Estimates, from a fitted model

For each compound: ML-estimated band gap E_g [eV]; ML-estimated thermal conductivity [W/(cm K)]; ML-estimated incompressibility [GPa]; ML-estimated formation energy [eV/atom]; ML-estimated fusion temperature [K]
Ga5Si(TlS3)4 | 2.85 0.0061 28.8 -0.8 993
MgGeSb2 | 0.88 0.065 49.0 -0.16 771
Rb3YCl6 (rubidium yttrium chloride) [Fm-3m] | 6.72 0.010 15.8 -2.4 1063
Hg0.2Ga0.8Sb0.74Te0.26 | 0.48 0.027 54 -0.22 903
BiNb3(PbO4)3 | 3.09 0.010 88 -2.2 1376
Tl3.9Fe0.1SnO3 (thallium iron tin oxide) | 1.37 0.012 25.2 -0.8 795
Cs2SnI5.4Cl0.6 [Fm-3m] | 1.29 0.0038 10.7 -1.1 710
Li0.882Na0.098NiO2 | 0.51 0.069 115 -1.5 1395
Y2S0.8Mo0.2O2 | 2.50 0.041 127 -3.4 2280
Rb6MnFe2TeS5 | 1.78 0.009 23.8 -1.2 1119
CsI3Pb0.58Sn0.42 | 1.35 0.0028 14.3 -1.1 787
Li0.9K0.1ZnN (lithium potassium zinc nitride) | 1.86 0.073 108 -0.45 1356
YSiAg3S5 | 2.28 0.0042 60 -0.9 1292
CsK0.855Na0.045Cl3 | 3.34 0.0064 12.0 -1.9 619
Sm2ZnIrO6 (samarium zinc iridium oxide) | 0.90 0.030 177 -2.5 1767
GaLaO5Sr2 [Ima2] | 4.99 0.020 108 -3.1 2013